Estimates for ideal, clean interfaces

Calculations on a tetragonal MoSi₂(101)/monoclinic As₂S₃(010) stack with ML-r2SCAN+rVV10 (remark: this method failed a lab check: work of separation) yield a W_sep of 1.3 J/m².

With ML-r2SCAN+rVV10, we obtain for a rhombohedral LaCuO₃(112̄0)/orthorhombic Sc₂S₃(001) stack (remark: this method failed a lab check: work of separation) a W_sep of 1.6 J/m².

Calculations on a cubic Rb₂PtCl₆(110)/cubic VFeSb(110) stack with ML-r2SCAN+rVV10 yield a W_sep of 1.5 J/m².

With ML-r2SCAN+rVV10, we obtain for R-3c InF3(0001) on Fm-3m SrCl2(111) a W_sep of 0.4 J/m².